These calculated values have been blurred a little, so none is exact.

Estimated (0/2+) level relative to the valence band maximum for the (N_O–Hᵢ) defect complex in zircon-type HfSiO₄ (approximate r²SCAN): 0.58 eV.
At the approximate HSE06 level, the complex binding energy (neutral defects, positive = bound) for the (C_N–Gaᵢ) defect complex in GaN is 3.2 eV.
Estimated W_sep for the Fe(110)–TaC(001) interface (approximate r2SCAN+rVV10): 3.1 J m⁻².
When migration of the Ca_In–V_In pair in InP (-4 charge state) (remark: The guest and the vacancy have formal charges of one sign, so they may repel, and be kept together only by the definition) is treated with approximate r²SCAN, the highest transition-state energy among solute hops is 0.22 eV.
Density functional theory with approximate r²SCAN puts the migration energy (Em) for three-dimensional transport for S migration by the interstitial mechanism in Ge (Fd-3m, diamond-cubic, charge 0) at 1.7 eV.
Applied to Hg₀.₆₈₇₅Mg₀.₃₁₂₅Se/ZnTe on ZnTe(110), approximate HSE06 with spin–orbit coupling gives the barrier height for holes going from Hg₀.₆₈₇₅Mg₀.₃₁₂₅Se to ZnTe as -0.6 eV.
Applied to Ga₃Ni/a-SiO₂ (remark: a learned potential made the glass; doubtful), approximate r2SCAN with HSE06 band edges gives the p-type Schottky barrier height as about 5.1 eV.
Within approximate HSE06, the complex binding energy (neutral defects, positive = bound) for the (F_O–Na_Zn) defect complex in ZnO (remark: a level of Na_Zn may be missing) comes to about 2.99 eV.
For a Hf₃Ge₂(100)/RbBr(110) Schottky contact (remark: this method failed a lab check: a barrier's change between two metals on one substrate), we find the approximate r2SCAN+rVV10 with HSE06 band edges n-type Schottky barrier height to be about 0.70 eV.
The approximate r²SCAN interfacial segregation energy (Ge bulk reference) for an interstitial H atom at the GaAs-on-Ge(001) interface (0.78 × 10¹⁴ atoms per square centimeter) (remark: another sort of site lies lower) is -0.20 eV.
If approximate HSE06 is used for the (Ta_Sn–V_Sn) defect complex in cassiterite (SnO₂) (remark: the host may rearrange around Ta_Sn–v_Sn(0); Ta_Sn–v_Sn can rearrange into a lower defect; v_Sn(0) can rearrange into a lower defect; the host may rearrange around v_Sn(0); v_Sn can rearrange into a lower defect), the resulting complex binding energy (neutral defects, positive = bound) is 2.57 eV.
